Estimated by a model fitted to DFT

Cmcm HfTe5(010) on P63/mmc PtSn(10-11)
functional: surrogate r²SCAN+rVV10
work of separation: 1.01 J/m²

P-6m2 LiPd(10-10) on I4mm Pb2ZrTiO6(100) [perovskite (110)]
functional: surrogate r²SCAN+rVV10
remark: this method failed a lab check: work of separation
work of separation: 1.65 J/m²

TiRu(110) [Pm-3m] on a Nb3S4(10-10) [P63/m] substrate
functional: surrogate r²SCAN+rVV10
work of separation: 2.34 J/m²

Pd16S7(110) [I-43m] on a SrBi2O4(100) [C2/m] substrate
functional: surrogate r²SCAN+rVV10
remark: this method failed a lab check: work of separation
work of separation: 0.91 J/m²

CoGa(111) [Pm-3m] on a calcium(111) [Fm-3m] substrate
functional: surrogate r²SCAN+rVV10
work of separation: 3.1 J/m²

ScPd3(100) [Pm-3m] on an indium(101) [I4/mmm] substrate
functional: surrogate r²SCAN+rVV10
work of separation: 2.94 J/m²

cadmium diarsenide (100) [I4122] on a calcium chloride (110) [Pnnm] substrate
functional: surrogate r²SCAN+rVV10
work of separation: 0.34 J/m²

cobalt(10-11) [P63/mmc] on a lanthanum bromide (10-10) [P63/m] substrate
functional: surrogate r²SCAN+rVV10
remark: this method failed a lab check: work of separation
work of separation: 0.5 J/m²

chromium dioxide (110) [P42/mnm] on a gallium oxide (100) [C2/m] substrate
functional: surrogate r²SCAN+rVV10
remark: this method failed a lab check: work of separation
work of separation: 0.65 J/m²

Fm-3m GdSb(100) on P63/m LaBr3(11-20)
functional: surrogate r²SCAN+rVV10
remark: this method failed a lab check: work of separation
work of separation: 0.54 J/m²

YGa2(0001) [P6/mmm] on a ThRh3(110) [Pm-3m] substrate
functional: surrogate r²SCAN+rVV10
work of separation: 4.12 J/m²

scandium monogermanide (010) [Cmcm] on an aluminum niobate (001) [C2/m] substrate
functional: surrogate r²SCAN+rVV10
remark: this method failed a lab check: work of separation
work of separation: 1.04 J/m²

magnesium metagermanate (11-1) [C2/c] on a BaO2H2(001) [P21/c] substrate
functional: surrogate r²SCAN+rVV10
work of separation: 1.46 J/m²

arsenic telluride (001) [C2/m] on a ZnO2H2(010) [P212121] substrate
functional: surrogate r²SCAN+rVV10
work of separation: 0.42 J/m²

CuZn(110) on TaSi2(10−11) (C40 structure)
functional: surrogate r²SCAN+rVV10
remark: this method has passed no lab check, and failed one on pairs that react
work of separation: 2.8 J/m²

thallium indium disulfide (0001) [P63/mmc] on a boron arsenide (111)A [F-43m] substrate
functional: surrogate r²SCAN+rVV10
work of separation: 0.32 J/m²

tungsten monoboride (001) [I41/amd] on an iridium oxide (110) [P42/mnm] substrate
functional: surrogate r²SCAN+rVV10
work of separation: 2.83 J/m²

rhenium(0001) coating on tugarinovite-type tungsten dioxide (100)
functional: surrogate r²SCAN+rVV10
remark: this method has passed no lab check, and failed one on pairs that react
work of separation: 2.18 J/m²

cerium(111) coating on Y-terminated aluminium diboride-type yttrium diboride (0001)
functional: surrogate r²SCAN+rVV10
remark: this method has passed no lab check, and failed one on pairs that react
work of separation: 1.79 J/m²

platinum(111) [Fm-3m] on an OsAl2(001) [I4/mmm] substrate
functional: surrogate r²SCAN+rVV10
remark: this method failed a lab check: work of separation
work of separation: 4.67 J/m²

scandium(III) telluride (001) [Fddd] on a Bi2Al4O9(100) [Pbam] substrate
functional: surrogate r²SCAN+rVV10
work of separation: 0.6 J/m²

gold(110) [Fm-3m] on an AuSn(10-11) [P63/mmc] substrate
functional: surrogate r²SCAN+rVV10
work of separation: 1.93 J/m²

Cmcm LaRh(111) on Pm-3m HfRu(110)
functional: surrogate r²SCAN+rVV10
work of separation: 3.32 J/m²

P-3m1 SrZn2P2(0001) on P63mc CdBr2(0001)
functional: surrogate r²SCAN+rVV10
work of separation: 0.37 J/m²

dirhodium phosphide (111) [Fm-3m] on a magnesium pyrovanadate (001) [P-1] substrate
functional: surrogate r²SCAN+rVV10
remark: this method failed a lab check: work of separation
work of separation: 1.04 J/m²

molybdenum phosphide (10-10) [P-6m2] on a LaPb3(110) [Pm-3m] substrate
functional: surrogate r²SCAN+rVV10
work of separation: 1.85 J/m²

titanium aluminide (101) coating on B-type pentoxide-type niobium pentoxide (110)
functional: surrogate r²SCAN+rVV10
remark: this method failed a lab check: a work of adhesion's change between two substrates
work of separation: 2.18 J/m²

YbIn(110) [Pm-3m] on a Nb3Si(100) [P42/n] substrate
functional: surrogate r²SCAN+rVV10
work of separation: 2.32 J/m²

zirconium diboride (0001) [P6/mmm] on a nickel diantimonide (010) [Pnnm] substrate
functional: surrogate r²SCAN+rVV10
work of separation: 2.64 J/m²

Co2AlSi2(0001) [P-3m1] on a platinum silicide (011) [Pnma] substrate
functional: surrogate r²SCAN+rVV10
work of separation: 2.58 J/m²

titanium nitride (100) [Fm-3m] on a palladium(100) [Fm-3m] substrate
functional: surrogate r²SCAN+rVV10
work of separation: 2.76 J/m²

carbon(0001) [P63/mmc] on an OsAl2(101) [I4/mmm] substrate
functional: surrogate r²SCAN+rVV10
remark: this method failed a lab check: work of separation
work of separation: 0.45 J/m²